Machine-learning estimates, not calculations

| crystal | method | remark | work of separation W_sep [J m-2] |
|---|---|---|---|
| RhTe(10-11) (P63/mmc)/CrI3(0001) (R-3) | ML-r²SCAN+rVV10 | this method failed a lab check: work of separation | 0.4 |
| P63/mmc Ti(0001) on Pm-3m YbIn(110) | ML-r²SCAN+rVV10 | - | 2.9 |